a cubic NaF(100)/TiO2(112) [I4_1/amd] heterostructure was studied in ML-r2SCAN+rVV10 with HSE06 band edges, where its valence band step from TiO2 to NaF equals -0.92 eV. Within an ML model of a dielectric-dependent hybrid + SOC, a SrTi0.25Hf0.75O3/LaY0.5Al0.5O3 heterostructure, coherently strained to (001)-oriented KNb0.75Sb0.25O3 (remark: this method failed a lab check) is found to have a valence band step from LaAl0.5Y0.5O3 to SrHf0.75Ti0.25O3 of -0.21 eV. Li3TaTe2Se2 (Cmm2) was studied in an ML model of an optimally tuned hybrid with spin-orbit coupling, where its estimated band gap equals 3.35 eV. Ti4Sr8Sb9N3 (No. 166) was studied in ML-DFT (r2SCAN), where its formation energy per atom equals -1.15 eV atom⁻¹. SnZrSr2O6 (No. 14) was studied in ML-DFT (r2SCAN) (remark: without LO-TO splitting), where its maximum zone-center phonon frequency (no LO-TO splitting) equals 778 cm-1. Te vacancy in MgZn4Te5 (R3m) (in the growth that favours it most) was studied in ML-r2SCAN+rVV10 with HSE06 band edges (remark: further charges may be stable), where its defect formation energy E^f for a mid-gap Fermi level equals 2.35 eV. Within ML-r2SCAN+rVV10, BL VPd2Te3 (remark: this method failed a lab check) is found to have an ideal work of separation of 0.427 J m⁻². Within ML-r2SCAN+rVV10 with HSE06 band edges, Na(110)/MgO(110) (rock salt structure) is found to have a barrier height Φ_Bn of 2.39 eV. LiTmSe2 (R-3m) was studied in ML-DFT (r2SCAN) (remark: without LO-TO splitting), where its maximum zone-center phonon frequency (no LO-TO splitting) equals 245 cm-1. Within ML-r2SCAN with HSE06's shift, a-Al0.68Ti0.32O1.66 (remark: a learned potential made the glass; this method failed a lab check) is found to have an estimated optical band gap (Tauc) of 4.30 eV. Cr2AlCsO8 (No. 15) was studied in ML-DFT (r2SCAN), where its hole mass equals 5.3 m₀. Within ML-r2SCAN+rVV10, yttrium oxyfluoride (No. 166) is found to have a shear modulus of 71 GPa. an Au5La(11-20) slab (No. 191) was studied in ML-DFT (r2SCAN), where its E_surf equals 0.90 J m⁻². tetragonal Ti2N(110) on cubic BaO(100) was studied in ML-r2SCAN+rVV10 with HSE06 band edges (remark: this method failed a lab check), where its barrier height Φ_Bn equals 0.00 eV. Au3CsSi2 (No. 191) was studied in ML-DFT (r2SCAN), where its estimated band gap equals 0.00 eV. Within ML-hybrid DFT (HSE06), chromium on the tellurium site in HgCu2SiTe2S2 (No. 5) (remark: further charges may be stable) is found to have a charge-state transition level (0/−1) referenced to the VBM of 0.58 eV.